Learned estimates of DFT results for materials that may not exist (not first-principles results)

Calculations on I4mm BaSrTi2O6(110) [perovskite (100)] on R-3m LaCuO2(01-12) with ML-r²SCAN+rVV10 with HSE06 band edges yield a valence band offset (film relative to the substrate) of -1.1 eV.
Calculations on SrF₂(110) [Fm3̄m]/CdP₂(100) [Pna2₁] with ML-r²SCAN+rVV10 with HSE06 band edges yield a valence band offset (film relative to the substrate) of -5.0 eV.
With ML-r²SCAN+rVV10 with HSE06 band edges, we obtain for RbTbS₂(101̄4) [R3̄m]/AgCu₂PS₄(010) [Pmn2₁] (remark: 4f levels left out) a valence band offset (film relative to the substrate) of -0.1 eV.
With ML-r²SCAN+rVV10 with HSE06 band edges, we obtain for AlGa₃N₄(010) [Cm] [wurtzite (11-20)]/La₂O₃(110) [Ia3̄] a valence band offset (film relative to the substrate) of 1.0 eV.